Estimates, from a fitted model

Columns: ML-estimated shear modulus G [GPa]; ML-estimated Debye temperature [K]; ML-estimated bulk modulus B [GPa]
Mn₅Ni₃ | 63 398 99
VGe₂ (vanadium digermanide) | 107 492 135
As₀.₃P₀.₇ | 22.7 272 29.3
hexagonal CdFe₂ (P6₃/mmc) | 45.6 306 109
rhombohedral Sm₂Fe₁₂.₅₇Co₄.₄₃ (R3̄m) | 58 356 125
Tb4C2S9 | 29.9 277 67
TiCuF₆ | 23.0 324 16.3
Sr(HO)₂ | 19.6 337 31.8